Estimates for ideal, clean interfaces

estimated r2SCAN+rVV10 gives tetragonal Pd4Se (001)/cubic Mg2Ge (111) (remark: this method failed a lab check: work of separation) an interface separation energy of 3.01 J m⁻².

estimated r2SCAN+rVV10 gives tetragonal NbP (101)/cubic PtSn2 (110) an interface separation energy of 1.82 J m⁻².

estimated r2SCAN+rVV10 gives P4/mmm MnIr(110) on P63mc CdSe(10-10) (remark: this method failed a lab check: work of separation) an interface separation energy of 1.65 J m⁻².

estimated r2SCAN+rVV10 predicts that orthorhombic HfSi (210)/tetragonal HfSiS (001) has an interface separation energy of 1.04 J m⁻².

estimated r2SCAN+rVV10 gives cubic Fe (110)/cubic HfN (100) an interface separation energy of 3.07 J m⁻².

estimated r2SCAN+rVV10 predicts that Pbam Ti9Se2(010) on I4/mmm Pt2Si(101) has an interface separation energy of 2.52 J m⁻².

estimated r2SCAN+rVV10 gives orthorhombic Fe3Al2Si4 (001)/cubic V3Si (100) an interface separation energy of 4.54 J m⁻².

estimated r2SCAN+rVV10 gives WC-type ZrTe (10-11)/rhombohedral RbTmO2 (10-14) (remark: this method failed a lab check: work of separation) an interface separation energy of 1.38 J m⁻².